ML-r2SCAN gives Na<sub>12</sub>Ca<sub>3</sub>Sb<sub>2</sub>Pd (C2, #5) a bare plasma frequency ω<sub>pl</sub> of 2.43 eV.
ML-r2SCAN predicts that NiIr3Ge4 (Pm) has a bare plasma frequency ω<sub>pl</sub> of 3.73 eV.
ML-r2SCAN predicts that ScNiRh (Imma) has a bare plasma frequency ω<sub>pl</sub> of 4.02 eV.
ML-r2SCAN predicts that PdNiFe (I4mm, #107) has a bare plasma frequency ω<sub>pl</sub> of 6.60 eV.
ML-r2SCAN predicts that holmium zinc germanide (HoZn2Ge2) (I4/mmm) has a bare plasma frequency ω<sub>pl</sub> of 5.38 eV.
ML-r2SCAN predicts that ZnCoLa<sub>4</sub> (C2/c, #15) has a bare plasma frequency ω<sub>pl</sub> of 2.14 eV.
ML-r²SCAN+rVV10, from the Fermi surface predicts that BiSnAl (Pnma, #62) has a mean free-carrier plasma frequency ω<sub>pl</sub> of 5.48 eV.
ML-r2SCAN predicts that PdZnYb (P3m1, #156) has a bare plasma frequency ω<sub>pl</sub> of 4.02 eV.
ML-r2SCAN gives Ti10LiSn7 (P-31m) a bare plasma frequency ω<sub>pl</sub> of 1.79 eV.
ML-r2SCAN predicts that Ga<sub>2</sub>Pd<sub>9</sub>Fe (P3m1, #156) has a bare plasma frequency ω<sub>pl</sub> of 3.53 eV.
ML-r2SCAN gives Y4W4C7N (P63/mmc) a bare plasma frequency ω<sub>pl</sub> of 2.60 eV.
ML-r2SCAN predicts that TaFe<sub>2</sub>Ca<sub>2</sub>N<sub>5</sub> (R-3m, #166) has a bare plasma frequency ω<sub>pl</sub> of 1.20 eV.
ML-r2SCAN predicts that Zr4Zn5NiAu2 (C2/m) has a bare plasma frequency ω<sub>pl</sub> of 3.06 eV.
ML-r2SCAN gives K2Ag2As (C2221) a r2SCAN plasma frequency of 1.83 eV.
ML-r2SCAN predicts that ordered HfGe<sub>1.5</sub>Si<sub>0.5</sub> (C2/m, #12) has a bare plasma frequency ω<sub>pl</sub> of 3.58 eV.
ML-r²SCAN, from the Fermi surface gives Pd<sub>3</sub>CoY<sub>4</sub> (Pmm2, #25) a mean free-carrier plasma frequency ω<sub>pl</sub> of 3.04 eV.